Surrogate-model predictions

| Compound | Functional | Remark | Ideal work of separation [J m-2] |
|---|---|---|---|
| NiGe(011) with a Ti(0001) overlayer | ML-r²SCAN+rVV10 | this method has passed no lab check, and failed one on pairs that react | 3.8 |
| YMg(100)/NbIr3(110) | ML-r²SCAN+rVV10 | - | 4.94 |